Properties predicted by machine learning for real and hypothetical materials (not simulated directly):

We ran ML-r²SCAN on a learned potential's paths on Ptᵢ diffusion in monoclinic La-Pt-Ga compound La₈PtGa₂ (space group C2/m, No. 12) (path: the easiest) and found that its migration energy is 0.80 eV.
We ran ML-r²SCAN on tetragonal yttrium iridium sulfide (Y₅IrS₄) (space group I4/mmm, No. 139) (remark: without LO-TO splitting) and found that its highest-frequency Γ mode without LO–TO splitting is 289 cm⁻¹.
When Ac vacancy diffusion in monoclinic actinium tungsten oxide (Ac₂W₃O₁₂) (space group C2/c, No. 15) (ion charge: 3, path: the easiest) is calculated with ML-HSE06 on a learned potential's paths, the migration energy is 1.82 eV.
When amorphous SiAlSrOx (Si:Al:Sr = 79:16:5) is calculated with ML-HSE (remark: a learned potential made the glass), the estimated band gap including tail states is 5.87 eV.
We ran ML-r²SCAN+U on BFeO3 (space group P63cm) (remark: without LO-TO splitting) and found that its highest-frequency Γ mode without LO–TO splitting is 1327 cm⁻¹.
When monoclinic mercury zinc telluride (HgZn₄Te₅) (space group Cm, No. 8) is calculated with ML-r²SCAN+rVV10, quasi-harmonic to first order, the mean linear thermal expansion coefficient at room temperature from r2SCAN is 7.9 ppm/°C.
When the rhombohedral Ti-V-Ni compound Ti₂V₃Ni (011̄5) surface (space group R3̄m, No. 166) is calculated with ML-r²SCAN, the surface energy is 2.62 J m⁻².
When tetragonal barium niobium silver fluoride (Ba₃NbAg₇F₁₈) (space group P4₂/mcm, No. 132) is calculated with ML-r²SCAN, the electron band mass is 0.77 m_e.